Neither calculated nor measured, every value below is a machine-learned model's estimate of what the named method would find. Some random noise has been added.

For the work of separation (relaxed separated slabs minus the joined interface, per unit area, with the impurity on its preferred side) of the interface between Sn(100) and rock salt-type LiF(001) containing chlorine at 7.0 atoms per nm² (remark: not checked against measurements), estimated DFT-r2SCAN yields 0.1 J m-2.
In this work, the segregation energy per atom (most stable interface position minus a position inside the semiconductor) for an extra molybdenum atom between lattice sites at the Si(001) face beneath a layer of a-Ta0.6Si0.4O2.3 (remark: an idealized interface; a learned potential made the glass) at the estimated DFT-r2SCAN level is about 0.6 eV.
In the estimated r2SCAN+rVV10 description of the interface between Ni(001) and ilmenite-type MgTiO3(10-14) containing sulfur at 10.7 atoms per nm² (remark: this method failed a lab check: a work of adhesion's change between two substrates), the work of adhesion (energy per area to part the interface into relaxed surfaces, leaving the impurity where the energy is lower) is about 0.5 J m-2.
The estimated r2SCAN+rVV10 prediction for the relaxed work of separation (cost per unit area of detaching the film, with the impurity on the more favourable face) of the W(110)-on-SiO2(0001) (quartz type) interface carrying aluminum at an areal density of 12.2 nm^-2 (remark: this method failed a lab check: a work of adhesion's change between two substrates) is 0.6 J m-2.
In the estimated DFT-r2SCAN description of one selenium atom in place of a host Si atom at the buried interface of Hf3Si2-covered Si(001) (remark: an idealized interface), the segregation energy (final minus initial energy as the dopant leaves the semiconductor interior for the best interface site) is -2.6 eV.
With estimated DFT-HSE06, the binding energy (positive if they attract) (between neutral defects) for F on Ge's site next to interstitial Ta in diamond-cubic Ge (Fd-3m) is about 2.7 eV.
Question: For interstitial chlorine at the a-Tb2O3/Si(001) interface (remark: an idealized interface; a learned potential made the glass), what is the interface segregation energy (lowest-energy interface site minus semiconductor bulk site) in estimated DFT-r2SCAN? Answer: about -7.38 eV.
We report the estimated DFT-r2SCAN energy of segregation (dopant at the optimal interface site minus dopant in the semiconductor) for an interface between Nb3Ir and Si(111) containing interstitial hafnium (remark: an idealized interface) as about -3.0 eV.
If estimated DFT-r2SCAN is used for the TiAl(101)-on-Al-terminated 211 MAX-type V2AlC(0001) interface carrying oxygen impurities at 9.9e14 cm⁻² (remark: not checked against measurements), the resulting relaxed film-substrate work of separation is 1.3 J m-2.
Method: estimated DFT-r2SCAN; property: interfacial segregation energy (energy at the preferred interface site, taking the semiconductor interior as zero); structure: the VCoSi/Si(111) interface with germanium on a host lattice site (remark: an idealized interface); value: -0.3 eV.
The estimated DFT-HSE06 complex binding energy for neutral pair from neutral constituents (energy cost of separating the pair) for a substitutional Be impurity paired with an interstitial vanadium atom in Ge (germanium) is 1.73 eV.
The estimated DFT-HSE06 data give the binding energy of the complex for neutral defects (positive means attraction) for a hydrogen–silicon defect pair (Hᵢ–Si_{F}) in cubic CaF₂ as 4.6 eV.
For the Rh(001)-on-Si3N4(0001) (β-silicon nitride type) interface carrying carbon at an areal density of 10.0 nm^-2 (remark: this method failed its lab check), the estimated r2SCAN+rVV10 relaxed work of separation (impurity left on the energetically preferred surface) is 3.3 J m-2.
